# ML estimates for known or invented materials (not first-principles results)

With ML-DFT-r2SCAN, we obtain for Ti4CSb2P (space group P-3m1, #164) an ω_p of 3.40 eV.
Calculations on intermetallic Sr2LaAu (space group P4mm, #99) with ML-DFT-r2SCAN yield an ω_p of 2.37 eV.
With ML-DFT-r2SCAN, we obtain for intermetallic Sc2FeCu6 (space group C2/m, #12) an ω_p of 3.31 eV.
With ML-DFT-r2SCAN, we obtain for intermetallic CaLa2Ni (space group P63/mmc, #194) an ω_p of 2.37 eV.
Calculations on the osmium platinum gallium carbide OsPtGaC (space group Pmmm, #47) with ML-DFT-r2SCAN yield an ω_p of 5.50 eV.
With ML-DFT-r2SCAN, we obtain for CaLa2YRu (space group P1) an ω_p of 1.83 eV.
With ML-DFT-r2SCAN, we obtain for the calcium platinum germanide CaPt11Ge (space group C2/m, #12) an ω_p of 3.51 eV.
Calculations on the cobalt germanide Co8Ge (space group I4/mmm, #139) with ML-DFT-r2SCAN yield an ω_p of 5.38 eV.